Machine-learning estimates, not calculations

crystal; space group; case; method; result
zircon (ZrSiO4); -; potassium interstitial defect neighboring a manganese interstitial defect; ML-estimated DFT-HSE06; binding energy Eb (K_i^{-} + Mn_i^{-} ⇌ (K_i–Mn_i)^{2-}, positive if bound) 0.21 eV
cuprite Cu2O; -; substitutional bromine impurity at the oxygen site neighboring a substitutional phosphorus impurity at the copper site; estimated DFT-HSE06; binding energy Eb (Br_O^{+} + P_Cu^{0} ⇌ (Br_O–P_Cu)^{+}, positive if bound) 1.06 eV
θ-Al2O3; C2/m; substitutional barium impurity at the aluminum site neighboring a substitutional cadmium impurity at the aluminum site; ML-DFT-HSE06; binding energy Eb (Ba_Al^{+} + Cd_Al^{+} ⇌ (Ba_Al–Cd_Al)^{2+}, positive if bound) 0.29 eV
tetragonal SnO; -; substitutional lithium impurity at the tin site neighboring a substitutional niobium impurity at the tin site; ML-DFT-HSE06; binding energy Eb (neutral pair from neutral constituents, positive if bound) 0.92 eV
monoclinic Ga2O3; -; substitutional germanium impurity at the gallium site neighboring a potassium interstitial defect; ML-predicted DFT-HSE06; binding energy Eb (EF = Ev + Eg/2, positive if bound) -0.36 eV
4H-SiC; P6_3mc; substitutional fluorine impurity at the silicon site neighboring a substitutional vanadium impurity at the carbon site; ML-predicted DFT-HSE06; binding energy Eb (n-type limit, EF = Ec, positive if bound) 3.71 eV
ordered Hf0.5Zr0.5O2; Pc; substitutional tungsten impurity at the hafnium site neighboring a copper interstitial defect, atomically ordered alloy; ML-DFT-HSE06; binding energy Eb (W_Hf^{2+} + Cu_i^{+} ⇌ (W_Hf–Cu_i)^{3+}, positive if bound) 0.17 eV
monoclinic ZrO2; P21/c; interstitial vanadium (V, which isn't a vacancy) next to interstitial Zr; ML-estimated DFT-HSE06; binding energy Eb (EF = Ev + Eg/2, positive if bound) -0.82 eV
Si2N2O; Cmc2_1; substitutional silver impurity at the silicon site neighboring a substitutional aluminum impurity at the silicon site; surrogate DFT-HSE06; binding energy Eb (Ag_Si^{0} + Al_Si^{0} ⇌ (Ag_Si–Al_Si)^{0}, positive if bound) 0.79 eV
beta-Si3N4; P63/m; Si on N's site next to Y on Si's site; surrogate DFT-HSE06; binding energy Eb (Si_N^{+} + Y_Si^{-} ⇌ (Si_N–Y_Si)^{0}, positive if bound) 0.72 eV
CaF2; Fm-3m; Zn on Ca's site next to a vacancy of Ca; ML-estimated DFT-HSE06; binding energy Eb (neutral pair from neutral constituents, positive if bound) 0.72 eV
GaSb-I; -; substitutional arsenic impurity at the gallium site neighboring a hydrogen interstitial defect; ML-estimated DFT-HSE06; binding energy Eb (p-type limit, EF = Ev, positive if bound) 0.33 eV